| Compound | Space group | System | Method | Remark | Result |
|---|---|---|---|---|---|
| Im-3m W(100) grown on Pm-3m SrTiO₃(100), coincidence cell 2 | - | - | ML-r2SCAN+rVV10 | this method failed a lab check | work of separation per unit area 3.0 J/m2 |
| MgZn3 | P63/mmc | - | ML-HSE06 | - | estimated band-gap energy 0.0 eV |
| manganese (Mn) | Im-3m, No. 229 | dilute-limit La incorporation | ML-r2SCAN | - | enthalpy of solution from the pure element 2.4 eV |
| Ba3Zn2(BTe3)3F | Pnma | (100) surface | ML-r2SCAN | - | ionization potential (IP) 5.0 eV |
| barium digermanate (BaGe₂O₅) | Cmce, No. 64 | manganese incorporated on the germanium sublattice | ML-r2SCAN with HSE06 band edges | further charges may be stable | transition level ε(-1/0) measured from the VBM 3.0 eV |
| SeO3 | R-3c | - | ML-r2SCAN | - | high-frequency dielectric constant ε_∞ (r2SCAN) 6.2 |
| Cu(001) deposited on BeO(11−20) | - | - | ML-r2SCAN+rVV10 | this method failed a lab check | interface separation energy 0.7 J/m2 |
| MgLa/AlN(0001) interface | - | - | ML-r2SCAN with HSE06 band edges | this method failed a lab check | barrier height Φ_Bn 2.5 eV |
| P-42₁m BaSe₃(101)/R-3m Bi₄Te₃(10-14) | - | - | ML-r2SCAN+rVV10 with HSE06 band edges | - | valence band offset E_v(film) − E_v(substrate) -1.2 eV |
| lanthanum disilicide (LaSi₂) | I4₁/amd, No. 141 | - | ML-r2SCAN | - | shear modulus μ 39 GPa |
| P2₁/c BaO₂H₂(001) grown on P-3m1 BaMg₂Sb₂(0001) | - | - | ML-r2SCAN+rVV10 | this method failed a lab check | work of separation per unit area 1.0 J/m2 |
| Ba5SrNi2Si4O16 | C2/m | (001) surface | ML-r2SCAN | - | surface energy 0.8 J/m2 |
| Sb solute in Cu at 650 K | - | - | ML-r2SCAN | - | ΔG_seg at grain boundaries -0.7 eV |
| melt-quenched amorphous Zr₀.₆₂Si₀.₃₈O₁.₄₈N₀.₃₅ | - | - | ML-r2SCAN+rVV10 | a learned potential made the glass | Young's modulus of elasticity 122 GPa |
| Ti₃Pd₅/GaAs(001) interface | - | - | ML-r2SCAN | - | specific interfacial energy 0.4 J/m2 |
| CaₓPb₁₋ₓHfO₃ (x = 0.5)/PbTiO₃ heterojunction, strained to Sr₀.₅Pb₀.₅HfO₃ (001) | - | - | an ML model of a dielectric-dependent hybrid with spin–orbit coupling | this method failed a lab check | valence band offset E_v(first layer) − E_v(second layer) -0.1 eV |
| Pnnm OsP2(101) on P-4m2 InGaAs2(100) [zincblende (110)] | - | - | ML-r2SCAN+rVV10 with HSE06 band edges | - | valence band offset E_v(film) − E_v(substrate) -0.1 eV |
| Bi(01-12)–1L MoSe₂ interface | - | - | ML-r2SCAN+rVV10 with HSE06 band edges | this method failed a lab check | barrier height Φ_Bn 0.6 eV |
| BaCaO₂ | Pnma, No. 62 | promethium incorporated on the calcium sublattice | ML-r2SCAN with HSE06 band edges | further charges may be stable; 4f levels left out | transition level ε(0/+1) measured from the VBM 4.2 eV |
| cesium ditungstate (Cs₂W₂O₇) | P2₁/c, No. 14 | (010) face, from the bulk band edges | ML-HSE06 | - | ionization potential (IP) 5.4 eV |
| melt-quenched amorphous SiO₂-Al₂O₃-MgO (molar ratio 67.1:22:11) | - | - | ML-r2SCAN+rVV10 | a learned potential made the glass | Young's modulus of elasticity 87 GPa |
| LuMoN₃ | R3c, No. 161 | - | ML-r2SCAN | - | B_0 168 GPa |
| Pd₆GeSb₂ | P-62m, No. 189 | - | ML-r2SCAN | - | shear modulus μ 31 GPa |
| CaCrTeO₆ | P-31c, No. 163 | Cr/Te site exchange, charge: 0 | ML-r2SCAN+U | - | total energy change on exchanging the positions of two nearby atoms 1.4 eV |
| melt-quenched amorphous B₂O₃-Nb₂O₅-Ta₂O₅ (molar ratio 43:41:16) | - | - | ML-r2SCAN with HSE06's shift | a learned potential made the glass; this method failed a lab check | estimated Tauc optical gap 4.4 eV |
| NbCr₂/SiGe(001) interface | - | - | ML-r2SCAN | - | specific interfacial energy 0.5 J/m2 |
| Li₂Ni₃TeO₈(10-1) surface | C2/m, No. 12 | from the bulk band edges | ML-HSE06 | - | ionization potential (IP) 6.6 eV |
| niobium oxyphosphate (NbO(PO₄)) | C2/c, No. 15 | - | ML-r2SCAN | - | high-frequency relative permittivity 4.0 |
| LiYPdO₃ | C2/m, No. 12 | - | ML-HSE06 | - | estimated band-gap energy 2.3 eV |
| melt-quenched amorphous SiO₂-MgO-TiO₂ (molar ratio 63:26:11) | - | - | an ML model of a learned potential | - | mass density 2.5 g/cm3 |
| Ca2SnS4 | Fdd2 | (100) surface | ML-r2SCAN | - | ionization potential (IP) 5.9 eV |
| InSnBSe5 | P-1 | B vacancy, in the growth that favours it most | ML-r2SCAN with HSE06 band edges | further charges may be stable | formation energy with the Fermi level at midgap 1.1 eV |